Machine-learning estimates (not first-principles results):

ML-DFT (r2SCAN) run on Al4Co6Ge3Bi2B10 in P-6m2 finished: compression modulus = 125 GPa
ML-r²SCAN+rVV10 run on WO2(ClO4)2 in P-1 finished: compression modulus = 14.4 GPa
ML-DFT (r2SCAN) run on Mg3Rh4As in I4/mmm finished: compression modulus = 152 GPa
ML-DFT (r2SCAN) run on Sr2Pd2Pt in Immm finished: compression modulus = 75 GPa
ML-DFT (r2SCAN) run on Ba2AgGa in R3m finished: compression modulus = 14.6 GPa
ML-DFT (r2SCAN) run on Cu2GeS3 in Cmc21 finished: compression modulus = 81 GPa
ML-r²SCAN+rVV10 run on CaY2Se4 in Pba2 finished: compression modulus = 57 GPa
ML-DFT (r2SCAN) run on V7Fe21Ni14N16 in P4132 finished: compression modulus = 226 GPa